Machine-learning estimates, not calculations

[surrogate r2SCAN+rVV10] hexagonal LiPd(0001)/cementite-type Cr3C(010) junction: work of separation = 4.3 J/m²